{"compound": "Co1 Ge2 La6 S14", "space_group": "P3", "method": "ML-r2SCAN meta-GGA", "rigidity modulus [GPa]": 31.1}